Formula; Space group; Case; Theory; Remark; Result
TlHo₃Te₂; Immm; -; ML-PBEsol; -; shear modulus 34.4 GPa
La₂Y₃Mn₄Ga₂Si₅; P4mm; -; ML-r2SCAN; -; estimated E_gap 0.00 eV
TlAsTe; Pnma; -; ML-r2SCAN+rVV10; without LO-TO splitting; highest phonon wavenumber at q = 0 (without LO–TO splitting) 216 cm-1
Al0.4375Ga0.5625As/Al0.25Ga0.75As on GaSb(110); -; -; ML-HSE06+SOC; this method failed a lab check; conduction-band offset (second layer minus the first layer) -0.18 eV
PbGd4Te3; I4/mmm; -; ML-r2SCAN+rVV10, quasi-harmonic to first order; -; mean linear thermal expansion coefficient at 300 K from r2SCAN 11.5 10⁻⁶/K
Sc11V4O25; P1; -; ML-r2SCAN+U; -; shear modulus 80 GPa
BL HfZrSe₄; -; -; ML-r2SCAN+rVV10; this method failed a lab check; energy per unit area required to separate the layers 0.285 J/m^2
Pt3B; Pnma; neutral B vacancy, B-rich; ML-r2SCAN; -; formation energy E_f 0.71 eV
Mg₅CdRh₆S₁₅; Pmc2₁; point defect S_{Mg}; ML-HSE06; further charges may be stable; (-/0) thermodynamic transition level above the valence band edge 1.28 eV
glassy Ta₂O₅–Ga₂O₃–Al₂O₃ (43 mol% Ta₂O₅, 33 mol% Ga₂O₃, 24 mol% Al₂O₃); -; -; ML-r2SCAN+rVV10; a learned potential made the glass; volumetric mass density 6.07 g cm⁻³
Ca₂VRh; Pnma; -; ML-r2SCAN; -; shear modulus 21.2 GPa
Cu5V2O10; P-1; -; ML-r2SCAN+U+rVV10; -; estimated E_gap 1.56 eV